Within ML-DFT-r2SCAN, Y₆Sr₄O₁₉ (space group I23) is found to have a Debye temperature of the mean phonon frequency of 606 K.

Sr3Sc(AlO3)3 (space group R-3) was studied in ML-DFT-r2SCAN, where its vibrational free energy (100 K) equals 69.0 meV/atom.

CuNiCa₂ (space group R3m) was studied in ML-r2SCAN+rVV10, where its resistivity times mean free path equals 14.7 ×10⁻¹⁶ Ω m².

Within ML-DFT-r2SCAN, Co₂K (space group Fd3̄m) is found to have an interband ε2 (0.5 eV) of 33.2.

Within ML-DFT-r2SCAN, Sc3CuAl3Sn2 (space group P-62m) is found to have a reflectance (550 nm) of 52.4 %.

Within ML-DFT-r2SCAN, Cu₂YLiC₂(101̄0) surface (space group P3̄m1) is found to have a tensile surface stress averaged over directions of 0.54 N/m.

Pd5Mg6Al (space group Cmmm) was studied in ML-DFT-r2SCAN, where its states at Fermi level equals 0.335 per eV per atom.

The (2-1-12) surface of Ge2TiO6 (space group P-31m) was studied in ML-r2SCAN+U, where its tensile surface stress averaged over directions equals 0.93 N/m.

HgCu₂GeS₄ (space group I4̄2m) was studied in ML-DFT-r2SCAN, where its largest harvesting figure equals 1.74 GPa.

Within ML-r2SCAN+rVV10, Li2FeO4 (space group Fd-3m) is found to have a cohesive energy of 4.32 eV/atom.

Within ML-DFT-r2SCAN, Hf4AlN2 (space group Cmcm) is found to have a resistivity times mean free path along worst axis of 38.6 ×10⁻¹⁶ Ω m².

Within ML-DFT-r2SCAN, CoY₄S₇ (space group C2/m) is found to have a Poisson ratio of 0.277.